Machine-learning estimates, not calculations

formula	method	remark	work of interfacial separation [J/m2]
monoclinic Pt$_5$Se$_4$(001) grown on orthorhombic KAuO$_2$(011)	ML-r2SCAN+rVV10	this method failed a lab check: work of separation	0.72
face-centered cubic Ni(111) grown on η′-Cu$_6$Sn$_5$(001)	ML-r2SCAN+rVV10	-	2.91
P42/mnm MoO2(001) on P63/mmc Lu(0001)	ML-r2SCAN+rVV10	-	4.02
bcc Li(100) grown on cubic NbRuSb(110)	ML-r2SCAN+rVV10	this method failed a lab check: work of separation	1.97
face-centered cubic Ni(100) grown on rhombohedral YOF(0001)	ML-r2SCAN+rVV10	this method failed a lab check: work of separation	0.61
cubic YIr$_2$(110) grown on cubic CaO(100)	ML-r2SCAN+rVV10	this method failed a lab check: work of separation	1.19
orthorhombic Y$_3$Ge$_4$(001) grown on orthorhombic Co$_2$Si(101)	ML-r2SCAN+rVV10	-	3.21
monoclinic NbAs$_2$(10$\bar{1}$) grown on trigonal CaSb$_2$O$_6$(11$\bar{2}$0)	ML-r2SCAN+rVV10	this method failed a lab check: work of separation	1.19